# Approximate values from a learned model for materials that may not exist (not simulated directly)

The (11-20) surface of Ca5In2Te6 in R-3m was studied in an ML model of the study of adsorption in HSE06 (starting from r2SCAN+rVV10's structures), where its HSE06 ΔE_ads(S) equals -0.73 eV.
Within ML-RPBE, a (010) slab of CrSi₂ (chromium disilicide) in Cmcm is found to have a RPBE adsorption energy of H of 0.01 eV.
A (101̄1) slab of VTc₂Mo in R3̄m was studied in an ML model of the study of adsorption in HSE06 (starting from r2SCAN's structures), where its HSE06 ΔE_ads(F) equals -1.66 eV.
Within an ML model of the study of adsorption in HSE06 (starting from r2SCAN's structures), a (001) slab of ZrAu₃ in Pmmn is found to have a HSE06 ΔE_ads(H) of -0.16 eV.
Within ML-RPBE, the (111) surface of Rb4Nb4O13 in F-43m is found to have a RPBE adsorption energy of O of 2.12 eV.
Within ML-RPBE, a (312) slab of Zr₃TaN₄ in C2/m is found to have a RPBE adsorption energy of C of 2.73 eV.
Within an ML model of the study of adsorption in HSE06 (starting from r2SCAN's structures), the (001) surface of Nb7AlFe2NiOs in Pm is found to have a HSE06 ΔE_ads(O) of -2.28 eV.
Within an ML model of the study of adsorption in HSE06+D4 (starting from r2SCAN's structures), a (001) slab of Sc₃MnC₄ in Immm is found to have a HSE06-D4 adsorption energy of CH₃ of -0.11 eV.
Within ML-RPBE, a (001) slab of Pd₆PbS₂ in I4mm is found to have a RPBE E_ad(CO) of -0.85 eV.
Within ML-RPBE, a (101) slab of ordered Sn₀.₂₅Ge₀.₅Si₀.₂₅ in I4̄2d is found to have a RPBE E_ad(CO) of -0.60 eV.
Within ML-RPBE, a (110) slab of ZnS (zinc(II) sulfide) in F4̄3m is found to have a RPBE adsorption energy of H of 1.79 eV.
A (010) slab of Mg₃TcN₄ in P2/c was studied in an ML model of the study of adsorption in HSE06+D4 (starting from r2SCAN's structures), where its S adsorption energy (HSE06+D4) equals -0.74 eV.
A (202̄1) slab of BaScHO₂ in P3₂21 was studied in ML-r2SCAN, where its *NH₃ adsorption energy ΔE from r2SCAN equals -1.02 eV.
A (010) slab of CoPt in Cmcm was studied in ML-RPBE, where its RPBE adsorption energy of H equals -0.26 eV.
Within ML-RPBE, a (101̄1) slab of PrCuGe in P6̄m2 is found to have a RPBE adsorption energy of H of -0.77 eV.
Within an ML model of the study of adsorption in HSE06 (starting from r2SCAN's structures), a (101̄) slab of C₁₆H₈O₈Th in C2/c is found to have a HSE06 ΔE_ads(H) of 0.56 eV.
A (010) slab of Na₃PuO₄ in Cmmm was studied in an ML model of the study of adsorption in HSE06 (starting from r2SCAN's structures), where its HSE06 ΔE_ads(F) equals 0.67 eV.
The (011) surface of Hf3Ni4GePt2Rh2 in Fddd was studied in an ML model of the study of adsorption in HSE06 (starting from r2SCAN's structures), where its E_ads of CO (HSE06) equals -2.08 eV.
A (021) slab of LiNd₂Ni₂ in Cmmm was studied in an ML model of the study of adsorption in HSE06+D4 (starting from r2SCAN's structures), where its F adsorption energy (HSE06+D4) equals -2.78 eV.
A (110) slab of SrRh₁₀Au in F4̄3m was studied in ML-RPBE, where its RPBE adsorption energy of Cl equals -1.57 eV.
Within an ML model of the study of adsorption in HSE06 (starting from r2SCAN's structures), a (202̄1) slab of Ta₂Zn in P3̄m1 is found to have a HSE06 ΔE_ads(H) of -1.12 eV.
Within ML-RPBE, a (001) slab of Ca₃Ag₃Al₈ in Immm is found to have a RPBE adsorption energy of H of -0.34 eV.
Within ML-RPBE, a (001) slab of BaCuSnAs₂ in C2/m is found to have a RPBE adsorption energy of C of 4.07 eV.
The (110) surface of TaCuAu4 in P4/mmm was studied in an ML model of the study of adsorption in HSE06 (starting from r2SCAN's structures), where its HSE06 ΔE_ads(S) equals -1.85 eV.